# Learned estimates of DFT results for possibly hypothetical materials (not simulated directly)

With ML-DFT-r2SCAN, we obtain for Rh2CuGa (space group I4/mmm) a volume scaling exponent of the magnetic moment of 3.9. Calculations on monoclinic strontium cerium protactinium phosphide (Sr2CePaP4) (space group P2/m, monoclinic) with ML-r²SCAN+rVV10 yield a ρ_calc of 5.3 g/cm³.